Neither calculated nor measured, every value below is a machine-learned model's estimate of what the named method would find. Some random noise has been added.

Based on ML-estimated r2SCAN, the work of separation after relaxation for an interface holding 7.7 atoms/nm² of sulfur between Mo(110) and ZrO<sub>2</sub>(001) (tetragonal zirconia type) (remark: not checked against measurements) is estimated at 0.07 J/m2.
The ML-estimated r2SCAN functional places the dopant segregation energy (positive if the dopant prefers the semiconductor interior to every interface site) for indium on the Ge sublattice at the junction of ErSi (CrB type) and Ge(110) (remark: an idealized interface) at -0.8 eV.
ML-estimated HSE06 binding energy (positive if they attract) (between neutral defects) for Bi on O's site next to interstitial C in rutile GeO2 (P42/mnm): -0.1 eV.
For the relaxed separation work of CuPd(110) in contact with delafossite-type PtCoO<sub>2</sub>(01-12) across an interface containing 9.7 boron atoms per square nanometre (remark: not checked against measurements), ML-estimated r2SCAN yields 2.50 J/m2.
The table lists the ML-estimated HSE06 association energy (neutral defects, positive means attraction) for a Ba atom occupying a Si lattice site complexed with a Nb atom occupying a Ge lattice site in zinc-blende Si0.5Ge0.5 (F-43m, chemically ordered alloy) as 3.1 eV.
For a system consisting of phosphorus substituting for Si at the boundary between Si(001) and a film of Y<sub>5</sub>Ge<sub>3</sub> (remark: an idealized interface), the ML-estimated r2SCAN interfacial dopant segregation energy is -1.12 eV.
The ML-estimated r2SCAN number for the interfacial segregation energy (energy at the preferred interface site, taking the semiconductor interior as zero) of the NbIr/Si(110) interface with one titanium atom in an interstitial position (remark: an idealized interface) is about -2.3 eV.
Checked the ML-estimated HSE06 complex binding energy for neutral pair from neutral constituents (> 0 is attractive) for a Te_O-N_i pair in θ-aluminium oxide and got 1.0 eV.
For the binding energy Eb for neutral pair from neutral constituents (energy cost of separating the pair) of Fe on Si's site next to P on Ge's site in zinc-blende SiGe (F-43m, an ordered alloy), ML-estimated HSE06 yields 2.2 eV.
Checked the ML-estimated HSE06 E_bind (neutral pair from neutral constituents, energy released on pairing) for the (Ni_i + Fe_N) complex in sinoite (Si2N2O) and got 4.03 eV.
Going by ML-estimated r2SCAN+rVV10, the relaxed film-substrate work of separation for the W(110)/bixbyite-type Sc<sub>2</sub>O<sub>3</sub>(110) stack with fluorine at a dose of 1.2e15 cm^-2 between the layers (remark: this method failed a lab check: a work of adhesion's change between two substrates) should be about 1.12 J/m2.
For a defect pair of a molybdenum atom occupying a tungsten lattice site and a nickel interstitial defect (Mo_{W}–Niᵢ) in tungstenite (tungsten disulphide) (P6₃/mmc), the ML-estimated HSE06 binding energy of the complex (> 0 is attractive) for neutral pair from neutral constituents is about 0.9 eV.
For the relaxed interfacial work of separation of Ca(111) on Ti-terminated 211 MAX-type Ti<sub>2</sub>AlC(0001) with sulfur at a coverage of 1.86 ML where the two meet (remark: this method has passed no lab check, and failed one on pairs that react), ML-estimated r2SCAN+rVV10 yields about 2.86 J/m2.
